These calculated values have been blurred a little, so none is exact.

The approximate DFT (r2SCAN) data give the (3+/2+) thermodynamic transition level above the valence band edge for a complex of a nitrogen substitutional on oxygen and a silicon substitutional on aluminum in corundum (aluminium oxide) as about -0.18 eV.
For the CBO (LaSc0.75Lu0.25O3 − PbHfO3) for the PbHfO3/LaScxLu1−xO3 (x = 0.75) heterojunction (substrate: KTaO3(001)) (remark: this method failed a lab check: barrier for electrons), the approximate dielectric-dependent hybrid+SOC value is about 2.8 eV.
In approximate hybrid DFT (HSE06), the energy of an interstitial in bulk GaAs relative to the main interface site associated with Cu as an interstitial at the interface of Al0.5Ga0.5As on GaAs(001) (1.56×10¹⁴ per cm²) is about 0.22 eV.
The approximate hybrid DFT (HSE06) prediction for the pair binding energy (energy cost of separating the pair) for neutral pair from neutral constituents of a complex of a magnesium substitutional on silicon and a scandium substitutional on silicon in 4H-silicon carbide is 0.2 eV.
Within approximate PBE0, the pair binding energy (energy cost of separating the pair) for Al_B⁰ + v_B²⁻ -> (Al_B-v_B)²⁻ for a complex of an aluminum substitutional on boron and a missing boron atom in h-boron nitride (remark: Al_B–v_B(-2) has rearranged away from the named sites; v_B can rearrange into a lower defect) comes to about 2.0 eV.
Entry for a complex of a gallium antisite on the zinc site and a missing indium atom in IGZO (InGaZnO4) (#10, an ordered alloy) (remark: the host may rearrange around Ga_Zn–v_In(+1); Ga_Zn–v_In(0) can rearrange into a lower defect; Ga_Zn–v_In can rearrange into a lower defect): approximate hybrid DFT (HSE06) metastable (1+/0) thermodynamic transition level below the conduction band edge = 1.69 eV.
We report the approximate DFT (r2SCAN) solute–vacancy pair binding energy (negative = repulsive) for Cr migration by the vacancy mechanism in Pt (Fm-3m, fcc, on Pt's site, paired with a vacancy of Pt) (remark: In r2SCAN the guest polarises the host, so that the supercell has 14 Bohr magnetons at the lowest form, and 8 at the saddle) as 0.1 eV.
